amorphous In0.68Sn0.17Ge0.15O1.66 by ML-r2SCAN+rVV10 (remark: a learned potential made the glass) → per-atom formation energy -1.8 eV atom⁻¹
amorphous zirconium lanthanum hafnium oxynitride (La/(Zr+La+Hf) = 0.26, Hf/(Zr+La+Hf) = 0.13, N/(N+O) = 0.48) by ML-r2SCAN+rVV10 (remark: a learned potential made the glass) → per-atom formation energy -2.7 eV atom⁻¹